Estimates for ideal, clean interfaces

P63/mmc Zr2InN(0001) on Fm-3m LaH2(111)
functional: estimated r2SCAN+rVV10
work of separation per unit area: 1.9 J m⁻²

Ti₂AlC(0001) covered by HfW₂(110)
functional: estimated r2SCAN+rVV10
work of separation per unit area: 4.4 J m⁻²

film of Rh(001) on rutile-structured OsO₂(101)
functional: estimated r2SCAN+rVV10
remark: this method has passed no lab check, and failed one on pairs that react
interface separation energy: 3.1 J m⁻²

Fm-3m CoSi2(110) on Fd-3m HfW2(111)
functional: estimated r2SCAN+rVV10
work of separation per unit area: 4.7 J m⁻²

I4/mcm Hf2Si(101) on I4/mmm MoSi2(001)
functional: estimated r2SCAN+rVV10
work of separation per unit area: 3.7 J m⁻²

YSe(100) covered by Tc(101̄1)
functional: estimated r2SCAN+rVV10
work of separation per unit area: 2.3 J m⁻²

BiI₃(0001) covered by YOF(011̄2)
functional: estimated r2SCAN+rVV10
work of separation per unit area: 0.3 J m⁻²

OsAl₂(001) covered by CaTi₂O₄(001)
functional: estimated r2SCAN+rVV10
remark: this method failed a lab check: work of separation
work of separation per unit area: 2.1 J m⁻²

Bi₂O₂Se(101) covered by Xe(110)
functional: estimated r2SCAN+rVV10
work of separation per unit area: 0.2 J m⁻²

fcc Co(111) covered by Ti₃B₄(001)
functional: estimated r2SCAN+rVV10
work of separation per unit area: 4.1 J m⁻²

TaB₂(101̄1) covered by AuZn(100)
functional: estimated r2SCAN+rVV10
work of separation per unit area: 2.4 J m⁻²

I41md NbP(101) on P-3m1 HfTe2(0001)
functional: estimated r2SCAN+rVV10
work of separation per unit area: 0.5 J m⁻²